Estimates for ideal, clean interfaces

estimated r2SCAN+rVV10 gives AgAlSe₂(101) covered by Mo₂C(010) (remark: this method failed a lab check: work of separation) a W_sep of 2.18 J/m².
estimated r2SCAN+rVV10 gives Pm-3m NiAl(110) on Cmce P(010) (remark: this method failed a lab check: work of separation) a W_sep of 1.03 J/m².
estimated r2SCAN+rVV10 predicts that Au(001) on top of AlF₃(112̄0) (rhombohedral trifluoride type) (remark: this method failed a lab check: a work of adhesion's change between two substrates) has a W_sep of 0.29 J/m².
estimated r2SCAN+rVV10 predicts that Si(111) covered by YbSi₂(112̄1) (remark: this method failed a lab check: work of separation) has a W_sep of 2.32 J/m².
estimated r2SCAN+rVV10 gives BAs(111)B covered by Pt₂Te₃(0001) (remark: this method failed a lab check: work of separation) a W_sep of 0.4 J/m².
estimated r2SCAN+rVV10 gives Ni₂In₃(0001) covered by Ti₃Al(0001) a W_sep of 2.69 J/m².
estimated r2SCAN+rVV10 predicts that ZnTiO₃(0001) covered by PdHg(111) (remark: this method failed a lab check: work of separation) has a W_sep of 0.97 J/m².
estimated r2SCAN+rVV10 predicts that TaO₂(100) covered by V₈N(100) has a W_sep of 3.23 J/m².
estimated r2SCAN+rVV10 gives Pm-3m HoHg(110) on I-42d CuInSe2(101) (remark: this method failed a lab check: work of separation) a W_sep of 1.9 J/m².
estimated r2SCAN+rVV10 gives YIr₂(111) covered by Ru(0001) a W_sep of 4 J/m².
estimated r2SCAN+rVV10 predicts that Fm-3m NaI(100) on Pnnm CaBr2(010) has a W_sep of 0.28 J/m².
estimated r2SCAN+rVV10 gives ThTe(110) covered by HfN(100) a W_sep of 1.5 J/m².